Rough figures, taken from calculations and perturbed at random.

Density functional theory with approximate r2SCAN with HSE06 band edges puts the n-type barrier height for Nb4N5 on silicon(110) (remark: this method failed its lab check) at about 0.25 eV.
Note that the approximate HSE06 segregation energy relative to bulk germanium for S in place of Ge or Si at the interface of Ge on Si0.25Ge0.75(001) (1.59×10¹⁴ per cm²) (remark: the alloy is an ordered stand-in) is -0.14 eV.
For the binding energy of the complex for As_Si^{+} + H_i^{+} ⇌ (As_Si–H_i)^{2+} (positive means attraction) for a complex of interstitial H and an As-on-Si substitution (H_i–As_Si) in zinc-blende Si0.5Ge0.5 (F-43m, ordered alloy phase) (remark: As_Si–H_i can rearrange into a lower defect), the approximate r²SCAN value is about -0.62 eV.
Checked the approximate r²SCAN migration barrier along [0 0 1] for O-vacancy-assisted migration of O-site S in α-quartz germanium dioxide (q=+2) and got about 3.0 eV.
For a complex of a Sn-on-Hf substitution and a Lu-on-Hf substitution (Sn_Hf–Lu_Hf) in monoclinic hafnium oxide (P21/c), the approximate HSE06 (+/0) level's depth below the conduction band minimum is about 5.44 eV.
The table lists the approximate r²SCAN upper bound for the barrier height of long-range 3-D migration for interstitial As diffusion in wurtzite gallium nitride (q=-1) (remark: In r2SCAN a form with the displaced host atom further from the guest, or the host further rearranged, lies up to 0.3 eV below the lowest compact form) as about 2.19 eV.
For the single-vacancy formation energy of Al-vacancy-assisted migration of Al-site vanadium in fcc aluminum, approximate r²SCAN yields about 0.74 eV.
If approximate HSE06 is used for a complex of interstitial H and a Ti-on-Al substitution (H_i–Ti_Al) in wurtzite aluminum nitride (P63mc), the resulting (-/2-) level's depth below the conduction band minimum is 0.1 eV.
Approximate r2SCAN+rVV10 with HSE06 band edges | PtSTe on PdS2 | CBM of PtSTe relative to PdS2 | about -0.07 eV
Based on approximate HSE06, the binding energy of the complex for Fermi level at the host's own trapped hole's level (positive means attraction) for a complex of interstitial H and an Y-on-Zr substitution (H_i–Y_Zr) in baddeleyite (zirconia) (remark: the host may rearrange around Y_Zr(+1)) is estimated at about 0.00 eV.
Within the approximate r2SCAN (VASP, relaxed) approximation, the ΔE_seg (bulk reference) for As_Si at the a-Ti0.33(Si,Ge)0.67/Si0.5Ge0.5 contact (sample 4, plane 4, site 1, neighbours: 1 Ge, 3 Si) takes the value about -0.33 eV.
The binding energy of the complex for neutral pair from neutral constituents (positive means attraction) for a vacancy of O next to a vacancy of Zr in ZrSiO4 (I41/amd) (remark: the host may rearrange around v_Zr(0)), according to approximate HSE06, is 6.41 eV.
When an interstitial sodium impurity at the film-substrate interface of Si0.5Ge0.5 on Si(001) (at a coverage of 1.69 × 10¹⁴ atoms cm⁻²) (remark: the alloy is an ordered stand-in) is treated with approximate r²SCAN, the energy of segregation to the interface from within Si0.5Ge0.5 is 0.0 eV.
With exchange and correlation described by approximate r²SCAN, the energy of segregation to the interface from within Al0.5Ga0.5As for Ge in place of Al or Ga at the interface of Al0.5Ga0.5As on GaAs(001) (1.56×10¹⁴ per cm²) is 0.0 eV.
With exchange and correlation described by approximate r2SCAN+rVV10 with HSE06 band edges, the CBM of SnSe2 relative to ZrNBr for the tin diselenide/zirconium nitride bromide vdW heterojunction is about -0.1 eV.
In the approximate r2SCAN (VASP, relaxed) description of a-Ti0.50Si0.50/Si contact sample 11 with interstitial C in the film (site 3, neighbors: 1 Ti, 4 Si), the ΔSBH for electrons is about -0.01 eV.
